ScGdRb2O4 (Pnnm, #58) was studied in ML-r2SCAN meta-GGA, where its ion-clamped dielectric constant (r²SCAN) equals 3.7.
Within ML-r2SCAN+rVV10 with HSE06 band edges, Pt(111) on top of rhombohedral oxyfluoride-type YOF(0001) is found to have an electron barrier height of 4.3 eV.
glassy Ge17Sb32Te34Se17 (at.%) was studied in ML-r2SCAN with HSE06's shift (remark: a learned potential made the glass; this method failed a lab check), where its estimated Tauc-plot optical bandgap equals 0.6 eV.
amorphous Hf41Sr32La27 oxide was studied in ML-r2SCAN+rVV10 (remark: a learned potential made the glass), where its ρ equals 6.8 g/cm^3.
Within ML-r2SCAN meta-GGA, Ga3Al2MgSe4S4 (P42mc, #105) (remark: without LO-TO splitting) is found to have a highest-frequency Γ mode without LO–TO splitting of 461 1/cm.
BaCuH3 (Cmc21) was studied in ML-r2SCAN meta-GGA, where its effective mass of holes equals 0.9 m₀.
A Mg-for-Nd substitution (MgNd) in Ni5Ga5Sc6Nd9S35 (P2, #3) was studied in ML-r2SCAN+rVV10 with HSE06 band edges (remark: further charges may be stable; 4f levels left out), where its (0/-) charge transition level above the VBM equals 0.4 eV.
Zn2CaTe3 (Cc, #9) was studied in ML-HSE06 hybrid DFT, where its estimated band-gap energy equals 2.6 eV.